According to ML-r²SCAN+rVV10, InBa3As3 (space group Pnma, orthorhombic) has a valence-band density-of-states effective mass of 0.93 m_0.

At the ML-DFT-r2SCAN level, In6PdRuBa2 (space group F-43m, cubic) shows a reflectivity at 550 nm of 54.9 %.

According to ML-DFT-r2SCAN, Co4Fe2CrVTi2 (space group P-6m2, hexagonal) has a reflectivity at 633 nm of 58.4 %.

At the ML-r²SCAN and r²SCAN+rVV10 level, Cu2BaSiSb8Se5 (space group C2, monoclinic) shows a reflectivity below the band gap of 0.332.